compound	symmetry	system	method	remark	result
orthorhombic Zn<sub>7</sub>P<sub>10</sub>	Fdd2, orthorhombic	C<sub>P</sub>	ML-DD-RSH-CAM	further charges may be stable	(+1/0) level relative to the valence band maximum 0.36 eV
interface of β-Al<sub>0.5</sub>In<sub>0.25</sub>Ga<sub>1.25</sub>O<sub>3</sub> with β-Al<sub>1.25</sub>In<sub>0.5</sub>Ga<sub>0.25</sub>O<sub>3</sub> on β-Al<sub>0.75</sub>In<sub>0.25</sub>GaO<sub>3</sub>(001)	-	-	an ML model of a dielectric-dependent hybrid+SOC	this method failed a lab check	valence band lineup (first layer measured from the second layer) 0.18 eV
(Al<sub>2</sub>O<sub>3</sub>)<sub>0.61</sub>(B<sub>2</sub>O<sub>3</sub>)<sub>0.39</sub> glass	-	-	ML-HSE	a learned potential made the glass	predicted E<sub>g</sub> (with band tails) 5.54 eV
CaMg2Ba9	R-3m	(0001) surface	an ML model of the study of adsorption in HSE06+D4 (starting from r²SCAN's structures)	-	energy of adsorption of COOH from the D4-corrected HSE06 hybrid functional -2.30 eV
monoclinic CuPS<sub>2</sub>(11-1)	C2/c, monoclinic	from the bulk band edges	ML-HSE	-	E<sub>vac</sub> − E<sub>VBM</sub> 5.85 eV
monoclinic LaCuZnS<sub>3</sub>(100)	Pm, monoclinic	from the bulk band edges	ML-r²SCAN	-	E<sub>vac</sub> − E<sub>VBM</sub> 5.21 eV
FeTi on amorphous HfO2	-	-	ML-r²SCAN	a learned potential made the glass; this method failed a lab check	EWF 3.61 eV
monoclinic CrVSe<sub>4</sub>	P2/m, monoclinic	-	ML-r²SCAN+rVV10	-	elastic shear modulus 19.0 GPa
interface of In<sub>x</sub>Al<sub>1−x</sub>Sb (x = 0.1875) with In<sub>x</sub>Al<sub>1−x</sub>Sb (x = 0.375) on In<sub>0.1875</sub>Al<sub>0.8125</sub>Sb(001)	-	-	ML-HSE06+SOC	this method failed a lab check	conduction band lineup (second layer measured from the first layer) -0.05 eV
Ba3Al3TaSi2O14	P321	(10-10) surface	ML-r²SCAN	-	E<sub>vac</sub> − E<sub>VBM</sub> 5.61 eV
interface of β-(Al<sub>x</sub>Ga<sub>1−x</sub>)<sub>2</sub>O<sub>3</sub> (x = 0.375) with β-Al<sub>0.75</sub>In<sub>0.5</sub>Ga<sub>0.75</sub>O<sub>3</sub> on β-In<sub>0.25</sub>Ga<sub>1.75</sub>O<sub>3</sub>(−201)	-	-	an ML model of a dielectric-dependent hybrid+SOC	this method failed a lab check	valence band lineup (first layer measured from the second layer) -0.28 eV
Sr3Mo2N6	I4/mmm	-	ML-r²SCAN	-	plasma energy ħω_p 2.12 eV
interface of β-(Sc<sub>x</sub>Ga<sub>1−x</sub>)<sub>2</sub>O<sub>3</sub> (x = 0.125) with β-(In<sub>x</sub>Ga<sub>1−x</sub>)<sub>2</sub>O<sub>3</sub> (x = 0.25) on β-In<sub>0.5</sub>Ga<sub>1.5</sub>O<sub>3</sub>(001)	-	-	an ML model of a dielectric-dependent hybrid+SOC	this method failed a lab check	valence band lineup (first layer measured from the second layer) 0.00 eV
orthorhombic RhPdB	Pnma, orthorhombic	-	ML-r²SCAN	-	plasma energy ħω_p 3.98 eV
ZnS(110)–V<sub>3</sub>B<sub>2</sub> interface	-	-	ML-r²SCAN	-	interface energy per unit area 1.42 J/m²
triclinic Ge<sub>12</sub>H<sub>12</sub>Br<sub>3</sub>N<sub>2</sub>Sb(001)	P-1, triclinic	from the bulk band edges	ML-HSE	-	E<sub>vac</sub> − E<sub>VBM</sub> 5.21 eV
hexagonal TbZn<sub>3</sub>P<sub>3</sub>(10-10)	P6<sub>3</sub>/mmc, hexagonal	-	ML-r²SCAN	4f levels left out	E<sub>vac</sub> − E<sub>VBM</sub> 4.55 eV
orthorhombic NaLiCd<sub>2</sub>Lu(PO<sub>4</sub>)<sub>3</sub>	Iba2, orthorhombic	-	ML-r²SCAN	-	high-frequency dielectric constant ε<sub>∞</sub> 2.96
trigonal VCoP<sub>2</sub>	P3, trigonal	paired Co-on-V and V-on-Co antisites, charge: 0	ML-r²SCAN	-	formation energy of a close antisite pair 1.54 eV
orthorhombic Sr<sub>2</sub>ZnP<sub>2</sub>(211)	Ibam, orthorhombic	-	ML-r²SCAN	-	surface energy γ 0.71 J/m²
hexagonal KSc<sub>6</sub>Zr<sub>2</sub>N<sub>9</sub>	P6<sub>3</sub>/mmc, hexagonal	at 300 K	ML-r²SCAN	-	isotopically pure lattice thermal conductivity 12.9 W m-1 K-1
Cu3Zr3S8	R-3m	-	ML-r²SCAN	-	predicted energy gap 0.00 eV
tetragonal Li<sub>2</sub>HgO<sub>2</sub>	I4/mmm, tetragonal	O<sub>i</sub>	ML-HSE	further charges may be stable	(+1/0) level relative to the valence band maximum 0.34 eV
amorphous Al59Ba41 oxynitride with 16% N	-	-	ML-r²SCAN with HSE06's shift	a learned potential made the glass; this method failed a lab check	predicted optical band gap (Tauc) 3.97 eV